Every entry in this file is a machine-learned estimate of what the listed functional would return, not a calculated or measured result. Some random noise has been added.

For Cu(111)/rhombohedral trifluoride-type AlF3(01-12) with 4.2e14 atoms/cm² of S between film and substrate (remark: this method failed a lab check: a work of adhesion's change between two substrates), the relaxed interfacial work of separation at the ML-r2SCAN+rVV10 level of theory is 0.8 J/m2.
Within the ML-r2SCAN+rVV10 approximation, the film-substrate work of separation (including relaxation, with the impurity remaining on the surface where it is more stable) for a film of Bi(0001) on Al-ended V2AlC(0001) (211 MAX structure) with 6.1 F atoms per square nanometre at the interface (remark: this method has passed no lab check, and failed one on pairs that react) takes the value about 0.5 J/m2.
Question: For a layer of Mg(0001) on a substrate of MoB2(10-14) (rhombohedral MoB2 structure) with Ti at 5.1 atoms per nm² sandwiched between them (remark: this method has passed no lab check, and failed one on pairs that react), what is the work of separation after relaxation in ML-r2SCAN+rVV10? Answer: 2.7 J/m2.
In this work, the relaxed work of adhesion for the Ir(001)/rutile-type IrO2(101) boundary decorated with 3.4 atoms of B per square nanometre (remark: this method has passed no lab check, and failed one on pairs that react) at the ML-r2SCAN+rVV10 level is 2.7 J/m².
We consider Cu(111) on TiN(001) (rock salt structure) with a sheet density of 7.0e14 P atoms per cm² between them (remark: this method has passed no lab check, and failed one on pairs that react), for which the ML-r2SCAN+rVV10 relaxed work of adhesion is 1.1 J/m2.
The ML-r2SCAN result for the relaxed separation work of Tl(0001) on ζ-Fe2N-type Mo2C(110) with 2.5e14 atoms/cm² of Cl trapped beneath the film (remark: not checked against measurements) is 0.7 J/m².
For the work of separation (relaxed, with the impurity staying on whichever surface gives the lower energy) for Cu3Au(111) on rhombohedral trifluoride-type AlF3(10-10) with C impurities at 5.0e14 cm⁻² trapped beneath the film (remark: not checked against measurements), the ML-r2SCAN value is 0.1 J/m2.
ML-r2SCAN+rVV10 puts the relaxed separation work for Be(0001) deposited over S at an areal density of 12.8 nm^-2 on MoB2(10-14) (rhombohedral MoB2 structure) (remark: this method has passed no lab check, and failed one on pairs that react) at about 1.9 J/m².
For a layer of TiN(001) on a substrate of C-ended ζ-Fe2N-type W2C(110) with 10.0 atoms/nm² of B sandwiched between them (remark: not checked against measurements), ML-r2SCAN gives the relaxed work of separation as 0.97 J/m2.
Estimated relaxed separation work (lower of the values for leaving the impurity on the film or on the substrate) for the Ag(001)/ZrO2(101) (tetragonal zirconia structure) interface with a sheet density of 8.1e14 S atoms per cm² (remark: not checked against measurements) (ML-r2SCAN): about 0.1 J/m2.
As for the Cu(001)/SiC(11-20) (4H structure) junction incorporating O at a coverage of 0.19 ML (remark: this method failed its lab check), the work of separation with ML-r2SCAN+rVV10 comes out at 2.9 J/m².
If you need the impurity-modified work of separation for a film of Mo(110) on CrB-type VB(101) with 2.2e14 atoms/cm² of Cr at the interface (remark: not checked against measurements), ML-r2SCAN gives 4.4 J/m².
At the ML-r2SCAN+rVV10 level, the work of separation (relaxed, with the impurity staying on whichever surface gives the lower energy) for the interface between Re(0001) and MgWO4(-111) (wolframite structure) containing 1.1e15 atoms/cm² of B (remark: this method failed a lab check: a work of adhesion's change between two substrates) is 1.3 J/m2.
For an interface holding 1.2e15 atoms/cm² of Mn between W(110) and Ta-ended tungsten carbide-type TaN(10-12) (remark: not checked against measurements), the ML-r2SCAN interfacial work of separation (both surfaces relaxed, impurity retained by the one that binds it more strongly) is 6.1 J/m2.
Applied to the Ag(111)/W-ended WC(0001) (tungsten carbide structure) interface with 1.2e15 N atoms per square centimetre (remark: this method has passed no lab check, and failed one on pairs that react), ML-r2SCAN+rVV10 gives the impurity-modified work of separation as about 1.7 J/m².
With exchange and correlation described by ML-r2SCAN+rVV10, the relaxed adhesion energy (work per area to split the interface, minimized over which surface keeps the impurity) for CuAu(101) deposited over 1.2e15 atoms/cm² of F on Ni2Si(210) (Co2Si structure) (remark: this method has passed no lab check, and failed one on pairs that react) is 0.3 J/m2.
